Approximate values: calculated results with some random noise added.

The entry for the Ge/Si(001) heterojunction with Na incorporated interstitially at the interface (sheet concentration of 1.69×10¹⁴ atoms/cm²) records the approximate HSE06 segregation energy (from the interior of Si) as -0.21 eV.
The approximate HSE06 binding energy (positive if they attract) (C_N(-1) + Sc_Ga(0) → C_N–Sc_Ga(-1)) for the (Sc_Ga–C_N) defect complex in gallium(III) nitride is about -0.6 eV.
The energy relative to the main interface site (in place of Si, in the second atomic layer of Si) obtained with approximate HSE06 for arsenic substituted for germanium or silicon at the interface of Si0.5Ge0.5 grown on Si(110) (sheet concentration of 1.19×10¹⁴ atoms/cm²) (remark: the alloy is an ordered stand-in) is 0.06 eV.
For reference, the approximate r2SCAN transition level above valence band (+1/0) for the (V_Zr–W_Hf) defect complex in ordered Hf0.5Zr0.5O2 (Pc, No. 7, alloy with ordered site occupancy) (remark: the host may rearrange around W_Hf–v_Zr(+1); a level of W_Hf–v_Zr may be missing) is about 0.64 eV.
Here the transition level below conduction band (+1/-1) for the (S_O–La_Hf) defect complex in monoclinic hafnium dioxide (P2_1/c, No. 14) (remark: a level of La_Hf–S_O may be missing) is given by approximate HSE06 as 3.3 eV.
Within approximate r2SCAN, the energy relative to the main interface site (in place of Si, in the interior of Si) for Cl as an interstitial at the interface of Ge on Si(111) (1.95×10¹⁴ per cm²) (remark: another sort of site lies lower) comes to -0.50 eV.
In the approximate r2SCAN description of Be on B's site next to Si on As's site in cubic BAs (F-43m), the transition level above valence band (0/-1) is 0.05 eV.
In this work, the binding energy (positive if they attract) (between neutral defects) for Si on Hf's site next to a vacancy of O in monoclinic HfO2 (P21/c) at the approximate HSE06 level is about -0.10 eV.
The approximate r2SCAN+rVV10 with HSE06 band edges valence offset (film less substrate) for a P6_3mc ZnS (10-10) [4H polytype]/Pm-3m KTaO3 (100) stack is about 0.44 eV.
The approximate r2SCAN segregation energy (from the interior of Ge) for substitutional Te on Ge or Si sites at the Ge/Si(001) interface (sheet concentration of 0.84×10¹⁴ atoms/cm²) is about -0.2 eV.
For the shift of the electron barrier of As-doped a-Ti0.33(Si,Ge)0.67/Si0.5Ge0.5 contact sample 4 (dopant on Si site 1, plane 4, coordination: 1 Ge + 3 Si), approximate r2SCAN (VASP, relaxed) yields about -0.7 eV.
Based on approximate r2SCAN (Ansatz, on a learned potential's structure, mesh ang: 32), the segregation energy per defect for a (10-15) grain boundary in Ru with C in hole 1 and O for its tight atom is estimated at -1.67 eV.
Based on approximate r2SCAN, the top of the highest hop in which the guest moves for Mg migration by the vacancy mechanism in CoSi2 (Fm-3m, fluorite-type, on Co's site, paired with a vacancy of Co) is estimated at 3.19 eV.
For Cl as an interstitial at the interface of In0.5Al0.5As on InP(001) (1.43×10¹⁴ per cm²) (remark: a nearly equal site gives another shift), the approximate r2SCAN segregation energy (from the interior of In0.5Al0.5As) is 0.11 eV.
The metastable transition level below conduction band (+2/+1) for S on O's site next to Sn on Si's site in alpha-quartz SiO2 (P3221), according to approximate HSE06, is 7.0 eV.
The short answer is that the approximate HSE06 + SOC hole barrier from the first layer into the second for the Zn0.125Cd0.875Te/MgTe heterojunction (substrate: CdTe(001)) is 0.8 eV.
In approximate r2SCAN (VASP, relaxed, k points: 3), the shift of the electron barrier associated with P substituting for Ge in the amorphous Ti0.50(Si,Ge)0.50 contact film on Si0.5Ge0.5 (site 6 with 5 Ti, 1 Ge and 1 Si neighbors, wide sample 4) is 0.00 eV.
